These calculated values have been blurred a little, so none is exact

Q: What does approximate r2SCAN give for interstitial Al, q = +3 in HfZrO4 (ordered ferroelectric)?
A: The migration barrier (along [1 0 0]) is 2.2 eV.

Task: estimate the approximate r2SCAN result for Zr_int [+2] in SnO (P4/nmm) (tetragonal) (remark: In r2SCAN a form with the displaced host atom further from the guest, or the host further rearranged, lies up to 0.6 eV below the lowest compact form; The lowest form's or the saddle's largest moves, in the smaller cell and then in HSE06, add up to over 0.8 Å, so HSE06's value is less sure).
Answer: rate-limiting migration barrier (within the (0 0 1) plane) 1.89 eV

Q: What does approximate HSE06 give for diffusing Hf interstitials in the +2 charge state in ZrO2 (monoclinic)?
A: The migration barrier (along [1 0 0]) is 2.83 eV.

Task: estimate the approximate r2SCAN result for interstitial vanadium diffusion in fluorite-type CaF$_2$ (Fm$\bar{3}$m) (q = +2, unpaired electrons: 3) (remark: r2SCAN's barrier changed by -0.35 eV from the smaller supercell to the larger, so it may not be converged in the cell's size).
Answer: migration barrier (in all three dimensions) 2.39 eV

Task: estimate the approximate r2SCAN result for Mo(Pt) diffusing via V(Pt) in Pt (fcc).
Answer: rate-limiting migration barrier (in all three dimensions) 2.68 eV

Q: What does approximate r2SCAN give for the -5 state of vacancy-mediated In_Ti (V_Ti partner) in TiO2 (P42/mnm) (rutile) (remark: The guest and the vacancy have formal charges of one sign, so they may repel, and be kept together only by the definition)?
A: The hopping barrier for long-range diffusion (in all three dimensions) is 2.37 eV.

Q: What does approximate HSE06 give for the interstitial Hf atom in the +4 charge state in AlN (wurtzite) (remark: In r2SCAN a form with the displaced host atom further from the guest, or the host further rearranged, lies up to 0.6 eV below the lowest compact form)?
A: The migration barrier (within the (0 0 1) plane) is 1.37 eV.

Q: What does approximate HSE06 give for diffusing Ta interstitials in charge state 0 in SiC (4H, unpaired electrons: 1)?
A: The activation energy for migration (within the (0 0 1) plane) is 1.74 eV.